# Output of a DFT surrogate for possibly hypothetical materials (not simulated directly)

We ran ML-r2SCAN meta-GGA on monoclinic Zr2Ni2Cu5 (C2/m, no. 12) and found that its magnetic energy difference ΔE = E_other − E_FM (lowest-energy other order) is 1 meV per magnetic atom. We ran ML-r2SCAN meta-GGA on orthorhombic ordered BaGa1.5Al0.5 (Fmmm, no. 69) and found that its ε_2 at 2 eV excluding the intraband (Drude) term is 7.6. We ran ML-r2SCAN meta-GGA on orthorhombic Ni3CoTe4 (Pbca, no. 61) and found that its Fermi-level spin polarization is 5 %. We ran ML-r2SCAN meta-GGA on trigonal Y3GaO6 (P3_212, no. 153) and found that its F_vib(298 K) is 35 meV/atom. We ran ML-r2SCAN meta-GGA on tetragonal RbTl2YF6 (I4/m, no. 87) and found that its m_h* (ab plane) is 3.11 m₀. When hexagonal La3RuIn3Si2 (P-62m, no. 189) is calculated with ML-r2SCAN meta-GGA, the lowest plasmon frequency is 13.2 eV. When substitutional iron on the potassium site (Fe_K) in monoclinic K3Y2ScS6 (C2, no. 5) is calculated with ML-r2SCAN with HSE06 band edges (remark: further charges may be stable), the acceptor level (−/0) below E_c is 0.31 eV. We ran ML-r2SCAN+rVV10 on CdAs2O6 (10-11) (P-31m) with an In (110) (I4/mmm) overlayer and found that its interface dipole potential is -1.71 eV.